Machine-learning estimates, not calculations

Compound; Symmetry; System; Method; Remark; Result
4H-SiC; -; nearest-neighbor pair of tantalum replacing a silicon atom and oxygen in place of one silicon atom; ML-predicted HSE06; shallow levels aren't counted; -1/-2 ionization level above the VBM 2.96 eV
monoclinic ZrO2; P21/c; P on Zr's site next to Y on Zr's site; surrogate HSE06; shallow levels aren't counted; charge transition level (-2/-4) below the conduction band minimum 0.13 eV